Surrogate-model predictions for real and hypothetical materials:

double perovskite Ba2InSbO6 was studied in ML-DFT-r2SCAN, where its high-frequency dielectric constant equals 4.22.
Within ML-DFT-HSE06, tetragonal Pr2Ni2O3Se2 (I4/mmm, #139) is found to have a high-frequency dielectric constant of 6.61.
tetragonal Ca4Zn11O15 (I-42m, #121) was studied in ML-DFT-r2SCAN, where its high-frequency dielectric constant equals 3.97.
Within ML-DFT-HSE06, V2(PO4)F (I41/amd) is found to have a high-frequency dielectric constant of 3.18.